crystal  space group  case  method  remark  result
YTaB4  Pbam  (010) surface  ML-r2SCAN  -  work function 4.23 eV
GaAs/GaAsP (18.75% P), coherently strained to (001)-oriented In₀.₂₅Al₀.₇₅As  -  -  ML-HSE06+SOC  this method failed a lab check  VBO (first layer − the second layer) 0.03 eV